ML-r2SCAN gives LaYMgBe3Ga2Ag (Pm) a hyperbolic window width of 0.00 eV.
ML-r2SCAN+rVV10 predicts that Ra6MgIr (C2/m) has a hyperbolic window width of 0.00 eV.
ML-r2SCAN gives BaAg2AuGa (Imm2) a hyperbolic window width of 0.00 eV.
ML-r2SCAN gives Sr7Zn5Ga18Pt2 (C2/c) a hyperbolic window width of 0.00 eV.
ML-r2SCAN predicts that YV3Co3AgRh7 (Pmmm) has a hyperbolic window width of 0.00 eV.
ML-r2SCAN predicts that TiRhAl (Pnma) has a hyperbolic window width of 0.00 eV.
ML-r2SCAN predicts that La3Bi3Te4Pd3Au2 (P21/m) has a hyperbolic window width of 0.04 eV.
ML-r2SCAN gives Mg3TaN4 (Cmmm) a hyperbolic window width of 0.00 eV.
ML-r2SCAN gives PaCu2Ga2 (I4/mmm) a hyperbolic window width of 0.00 eV.
ML-r2SCAN+rVV10 gives WMoTeSeS2 (P3m1) a hyperbolic window width of 0.00 eV.
ML-r2SCAN predicts that Sc2CuS (Cmcm) has a hyperbolic window width of 0.00 eV.
ML-r2SCAN predicts that YGaCu (P-6m2) has a hyperbolic window width of 0.00 eV.
ML-r2SCAN predicts that La8Zr7Zn2Cu7Ir (Cmcm) has a hyperbolic window width of 0.00 eV.
ML-r2SCAN gives BaGa3Sn (Imm2) a hyperbolic window width of 0.07 eV.
ML-r2SCAN gives Rh2ZnAl (P4/mmm) a hyperbolic window width of 0.00 eV.
ML-r2SCAN gives TaNiAu2 (P-3m1) a hyperbolic window width of 0.00 eV.